Formula & Symmetry & System & Functional & Solution energy relative to the elemental solute [eV] \\
\hline
Hf & P63/mmc & dilute Bi solute & ML-r2SCAN & -0.21 \\
W & - & isolated Ir solute atom & ML-r2SCAN & 0.73 \\
Zr & P63/mmc & dilute Pd solute & ML-r2SCAN & -0.47 \\
Mo & P6/mmm & isolated La solute atom & ML-r2SCAN & 3.52 \\
Rh & P63/mmc & dilute Ga solute & ML-r2SCAN & -1.21 \\
Ir & Im$\bar{3}$m & isolated Ti solute atom & ML-r2SCAN & -2.99 \\
Co & I4/mmm & isolated Mo solute atom & ML-r2SCAN & 0.57 \\